Estimates, from a fitted model

# ML-estimated elastic constant c44 [GPa]; ML-estimated incompressibility [gigapascals]; ML-estimated Debye temperature [K]; ML-estimated maximum zone-centre phonon frequency [wavenumbers]; ML-estimated melting point [K]
WAg: 91, 190, 299, 210, 1830
CsCuF₃: 16.7, 30, 228, 518, 964
PPt₇: 53, 270, 201, 321, 1588
ZrC0.205N0.615: 128, 220, 556, 603, 2942
LiPrPb: 37.7, 50, 225, 260, 1379
Ba₃Mg₃C₆SO₂₁: 21.6, 64, 403, 1584, 1157
O7Tb2Zr2: 92, 170, 521, 771, 2527
ordered Cs₃.₅K₁.₅IrCl₉: 6.6, 15, 143, 305, 763
CsBa2MgF7: 18.6, 45, 274, 505, 1220
Cs₂RbBiCl₆: 6.8, 15, 143, 264, 910
Si₀.₁₆Al₀.₆₄Co₆.₃₂W₀.₈₈: 152, 210, 450, 325, 1552
MgV: 55, 74, 414, 306, 1351
SiRu₃: 129, 280, 431, 310, 2043
Ca₂O: 11.7, 41, 337, 338, 1619
fluorine: 1.66, 4.0, 157, 1108, 78.0
Cr₃Pd: 70, 190, 397, 277, 1650